compound	space group	case	theory	remark	result
amorphous Mo95Al5 oxide	-	-	ML-r²SCAN with HSE06's shift	a learned potential made the glass; this method failed a lab check	predicted optical band gap E<sub>g</sub> from the Tauc plot 3.91 eV
MgAl3Si7Pt5	P4/mbm	-	ML-r²SCAN	-	shear modulus μ 46.9 GPa
BaAsSe<sub>3</sub>	P2<sub>1</sub>/c	F<sub>Se</sub> center	ML-r²SCAN+rVV10 with HSE06 band edges	further charges may be stable	(0/+) CTL above the VBM 0.92 eV
TiSi<sub>2</sub>(010) [Cmcm] covered by Ar(111)	-	-	ML-r²SCAN+rVV10	this method failed a lab check	ideal work of separation (W<sub>sep</sub>) 0.26 J/m2
ThN(111)/K<sub>2</sub>O(111) Schottky contact	-	-	ML-r²SCAN+rVV10 with HSE06 band edges	this method failed a lab check	n-type Schottky barrier height 1.49 eV
Ag<sub>3</sub>Sn/Cd<sub>2</sub>SeTe(001) metal-semiconductor junction	-	-	ML-r²SCAN	-	specific interfacial energy 0.49 J/m2
C9H17B9FeO2	P-1	(001) surface	ML-RPBE	-	RPBE-calculated carbon adsorption energy ΔE_C* 4.56 eV
Sc<sub>2</sub>AuSi<sub>3</sub>	Fmmm	-	ML-r²SCAN, quasi-harmonic to first order	-	r2SCAN-calculated average linear thermal expansivity at room temperature 11.3 ×10⁻⁶ K⁻¹
VZn<sub>4</sub>Cu<sub>10</sub>Ni<sub>6</sub>Ru<sub>5</sub>	P2/c	-	ML-r²SCAN	-	predicted bandgap 0.00 eV
body-centered tetragonal In	-	Nb in dilute solid solution	ML-r²SCAN	-	impurity solution energy relative to its pure element 1.20 eV
Ba8Al10O5(BO3)12	P-1	-	ML-HSE	-	predicted bandgap 6.11 eV
Sc3Mg2Cu3	Immm	-	ML-r²SCAN	-	shear modulus μ 35.9 GPa
Ti<sub>4</sub>P<sub>3</sub>/Ge(111) metal-semiconductor junction	-	-	ML-r²SCAN with HSE06 band edges	this method failed a lab check	n-type Schottky barrier height 0.54 eV
InGaAs (In fraction 0.375)/In<sub>0.125</sub>Al<sub>0.625</sub>Ga<sub>0.25</sub>As interface on InP(001)	-	-	ML-HSE06 + SOC	this method failed a lab check	valence band lineup (In<sub>0.375</sub>Ga<sub>0.625</sub>As measured from In<sub>0.125</sub>Al<sub>0.625</sub>Ga<sub>0.25</sub>As) 0.25 eV
AlGaAs (Al fraction 0.9375)/In<sub>0.375</sub>Al<sub>0.1875</sub>Ga<sub>0.4375</sub>As interface on GaAs(001)	-	-	ML-HSE06 + SOC	this method failed a lab check	valence band lineup (Al<sub>0.9375</sub>Ga<sub>0.0625</sub>As measured from In<sub>0.375</sub>Al<sub>0.1875</sub>Ga<sub>0.4375</sub>As) -0.57 eV
RaMg<sub>2</sub>Si(010) slab	Cmcm	-	ML-RPBE	-	E<sub>ads</sub> of OH (RPBE) -1.56 eV
Ga<sub>5</sub>Si<sub>13</sub>Sb<sub>8</sub>Te<sub>60</sub>Se<sub>14</sub> glass	-	-	ML-r²SCAN+D3	a learned potential made the glass	formation energy per atom (ΔE<sub>f</sub>) -0.07 eV/atom
Hf-ended SrHfO<sub>3</sub>(010) (orthorhombic perovskite structure) covered by Cu<sub>3</sub>Au(111)	-	-	ML-r²SCAN+rVV10 with HSE06 band edges	-	n-type Schottky barrier height 2.70 eV
SrCu<sub>2</sub>Te<sub>2</sub>	Cm	-	ML-GGA-PBEsol	-	predicted bandgap 0.66 eV
β-Al<sub>0.5</sub>In<sub>0.5</sub>GaO<sub>3</sub>/β-(In<sub>0.125</sub>Ga<sub>0.875</sub>)<sub>2</sub>O<sub>3</sub> interface on β-AlIn<sub>0.5</sub>Ga<sub>0.5</sub>O<sub>3</sub>(010)	-	-	an ML model of a dielectric-dependent hybrid + SOC	this method failed a lab check	conduction band lineup (β-In<sub>0.25</sub>Ga<sub>1.75</sub>O<sub>3</sub> measured from β-Al<sub>0.5</sub>In<sub>0.5</sub>GaO<sub>3</sub>) -0.14 eV
Y<sub>7</sub>Al<sub>4</sub>Ge<sub>9</sub>(201) slab	Pna2<sub>1</sub>	-	ML-r²SCAN	-	work function φ 3.86 eV
Cs2GeI2H4	Pmma	-	ML-r²SCAN+rVV10	-	hole effective mass 1.61 m_e
60SnO<sub>2</sub>·23ZnO·17GeO<sub>2</sub> glass	-	-	ML-r²SCAN	a learned potential made the glass	static dielectric constant 13.7
72SiO<sub>2</sub>·20SrO·8MgO glass	-	-	ML-HSE	a learned potential made the glass	predicted band gap (tail states included) 5.46 eV